We used a machine-learned model to estimate what the named method would give for every value below; these are not calculations or measurements. Some random noise has been added.

The predicted association energy (neutral defects, positive = bound) for a pair made of an iron interstitial and an oxygen interstitial in wurtzite AlN (P63mc), using ML-HSE06, is 3.2 eV.
At the ML-HSE06 level, the binding energy (positive if they attract) (between neutral defects) for a palladium-on-aluminum substitution paired with a vacancy on the nitrogen sublattice (Pd_{Al}–V_{N}) in aluminum nitride is about 3.2 eV.
For interstitial Fe next to interstitial Pt in zinc-blende InP (F-43m), ML-HSE06 gives the association energy (neutral pair from neutral constituents, > 0 is attractive) as 1.3 eV.
For the tellurium-vacancy pair (Te_O–Va_O) in monoclinic ZrO2 (P2_1/c, no. 14), the pairing energy for neutral pair from neutral constituents (positive = bound) expected from ML-HSE06 is 0.84 eV.
The ML-HSE06 result for the complex binding energy (energy cost of separating the pair) for neutral pair from neutral constituents of the complex formed by Fe on a lattice site and Ti on a lattice site in diamond (C) is 1.5 eV.
We report the ML-HSE06 E_bind (neutral pair from neutral constituents, positive = bound) for interstitial H next to interstitial Pt in ZnTe (F-43m) as 1.99 eV.
With ML-HSE06, the binding energy E_b for neutral pair from neutral constituents (positive = bound) for the complex formed by the O vacancy and a substitutional Br impurity at the O site in antiferrodistortive SrTiO3 is about 0.7 eV.
We consider the Te_O–Taᵢ center in rutile GeO₂ (#136), for which the ML-HSE06 binding energy E_b (> 0 is attractive) for neutral defects is -0.38 eV.
The binding energy (neutral defects, energy released on pairing) obtained with ML-HSE06 for interstitial Ru neighboring Sb replacing Se in 2H-WSe2 is 1.5 eV.
The predicted binding energy (positive if they attract) (between neutral defects) for the complex formed by a Li interstitial and a Be dopant on a B site in h-boron nitride (P6$_{3}$/mmc), using ML-HSE06, is about 4.9 eV.
